Approximate values from a learned model for materials that may not exist (not calculations).

ML-r2SCAN gives Ba4Nd2Cu6O13 (Pmmm) (remark: 4f levels left out) an estimated E_gap of 0.0 eV.
ML-r2SCAN gives Zr5HfN6 (C2/m) an estimated E_gap of 0.0 eV.
ML-r2SCAN gives Y3Co4Si6Ir8 (P-3m1) an estimated E_gap of 0.0 eV.
ML-r2SCAN+rVV10 gives Li5TlBiSClO3 (C2/c) an estimated E_gap of 2.2 eV.
ML-r2SCAN predicts that MoNi14Co (P-31m) has an estimated E_gap of 0.0 eV.
ML-r2SCAN predicts that GaInMnF6 (Pnma) has an estimated E_gap of 3.0 eV.
ML-r2SCAN predicts that IrNa2HTe3O12F (Cm) has an estimated E_gap of 0.4 eV.
ML-r2SCAN+rVV10 predicts that AuCuGeSe3 (P-4) has an estimated E_gap of 0.1 eV.
ML-r2SCAN+U+rVV10 gives MnScTlBr6 (P312) an estimated E_gap of 2.8 eV.
ML-r2SCAN predicts that Zn2In3Ti (P4/mmm) has an estimated E_gap of 0.0 eV.
ML-r2SCAN+rVV10 predicts that Sc2S5O13 (C222) has an estimated E_gap of 3.1 eV.
ML-r2SCAN+rVV10 gives AsSc4Te3 (P-3m1) an estimated E_gap of 0.0 eV.
ML-r2SCAN gives RaPtNbO6 (P312) an estimated E_gap of 0.0 eV.
ML-r2SCAN predicts that Sr3Si2GeN3 (Immm) has an estimated E_gap of 0.0 eV.
ML-r2SCAN predicts that ZnBeGeN2 (Pm) has an estimated E_gap of 0.0 eV.
ML-r2SCAN predicts that RhPt2Ni9 (P321) has an estimated E_gap of 0.0 eV.